{"formula": "Pm-3m HfIr3(110) on F-43m InSb(110)", "xc": "ML-r²SCAN+rVV10 with HSE06 band edges", "remark": "this method failed a lab check", "barrier height Φ_Bn [eV]": -0.15}
{"formula": "P21/m TaSe3(001) on R-3m ScAlCO(01-12)", "xc": "ML-r²SCAN+rVV10 with HSE06 band edges", "remark": "this method failed a lab check", "barrier height Φ_Bn [eV]": 0.90}
{"formula": "Pm-3m ScPt(110) on F-43m AlP(110)", "xc": "ML-r²SCAN+rVV10 with HSE06 band edges", "remark": "this method failed a lab check", "barrier height Φ_Bn [eV]": 0.53}
{"formula": "hexagonal Mg (10-10)/tetragonal BaTiO3 (110) stack", "xc": "ML-r²SCAN+rVV10 with HSE06 band edges", "remark": "this method failed a lab check", "barrier height Φ_Bn [eV]": 0.02}
{"formula": "cubic TmAu (110)/t-ZrO2 (101) stack", "xc": "ML-r²SCAN+rVV10 with HSE06 band edges", "remark": "this method failed a lab check; 4f levels left out", "barrier height Φ_Bn [eV]": 1.04}
{"formula": "β-Co (100)/orthorhombic Ca2Sn (001) stack", "xc": "ML-r²SCAN+rVV10 with HSE06 band edges", "remark": "this method failed a lab check", "barrier height Φ_Bn [eV]": 0.42}
{"formula": "body-centered cubic Mo (100)/trigonal MgI2 (0001) stack", "xc": "ML-r²SCAN+rVV10 with HSE06 band edges", "remark": "this method failed a lab check", "barrier height Φ_Bn [eV]": 0.49}
{"formula": "cubic Ca (110)/cubic CdS (110) stack", "xc": "ML-r²SCAN+rVV10 with HSE06 band edges", "remark": "this method failed a lab check", "barrier height Φ_Bn [eV]": -0.13}